Ag2In2PbO6 (space group C2/m) was studied in ML-r²SCAN, where its predicted least direct gap equals 0.7 eV.
Within ML-r²SCAN, La3Ru8As8 (space group P4/mmm) is found to have an interband ε2 (0.5 eV) of 39.
Fe$_{2}$OsAl$_{2}$B$_{2}$ (space group Cmmm, No. 65) was studied in ML-r²SCAN, where its lead of parallel spins over the best other order equals -18 meV per magnetic atom.
Within ML-r²SCAN, La3ThAl4Pd3Pt (space group Imm2) is found to have a reflectance (450 nm) of 50 %.